Machine-learning estimates, not calculations

- I4/mmm TiH2(101) on Fm-3m NbC(100): estimated r2SCAN+rVV10 W_sep 2.04 J m⁻²
- HoHg (100) [Pm-3m]/BaSrTi2O6 (110) [I4mm] [perovskite (100)]: estimated r2SCAN+rVV10 (remark: this method failed a lab check: work of separation) W_sep 2.89 J m⁻²
- As (0001) [R-3m]/ZrN (100) [Fm-3m]: estimated r2SCAN+rVV10 W_sep 1.25 J m⁻²
- Nb5Se4 (110) [I4/m]/YSi2 (001) [I41/amd]: estimated r2SCAN+rVV10 W_sep 1.09 J m⁻²
- Os (0001) deposited on BaO (110) (rock salt structure): estimated r2SCAN+rVV10 (remark: this method failed a lab check: a work of adhesion's change between two substrates) W_sep 1.22 J m⁻²
- Cs2ZrCl6 (100) [Fm-3m]/Ca2Ge (001) [Pnma]: estimated r2SCAN+rVV10 W_sep 0.45 J m⁻²
- SrRuO3 (010) [Pnma]/CoAsS (100) [Pca21]: estimated r2SCAN+rVV10 (remark: this method failed a lab check: work of separation) W_sep 1.59 J m⁻²
- Pnma Ir3Si4(100) on Fm-3m TiN(100): estimated r2SCAN+rVV10 W_sep 1.99 J m⁻²
- Pmn21 WTe2(001) on Fd-3m LaNi2(100): estimated r2SCAN+rVV10 W_sep 1.31 J m⁻²
- TiIr3 (100) [Pm-3m]/Ir3Ge7 (100) [Im-3m]: estimated r2SCAN+rVV10 W_sep 4.11 J m⁻²
- Be (10-11) [P63/mmc]/Sr (10-10) [P63/mmc]: estimated r2SCAN+rVV10 W_sep 1.75 J m⁻²
- Cu3Au (100) [Pm-3m]/Ta3N5 (110) [Cmcm]: estimated r2SCAN+rVV10 (remark: this method failed a lab check: work of separation) W_sep 1.96 J m⁻²
- Ga (100) [Cmce]/LaRh (111) [Cmcm]: estimated r2SCAN+rVV10 W_sep 2.3 J m⁻²
- Cu (110) [Fm-3m]/VH2 (111) [Fm-3m]: estimated r2SCAN+rVV10 W_sep 2.41 J m⁻²
- K2SnCl6 (110) [Fm-3m]/Bi2S3 (100) [Pnma]: estimated r2SCAN+rVV10 W_sep 0.2 J m⁻²
- YB2 (10-11) [P6/mmm]/CaMoO4 (001) [I41/a]: estimated r2SCAN+rVV10 (remark: this method failed a lab check: work of separation) W_sep 1.41 J m⁻²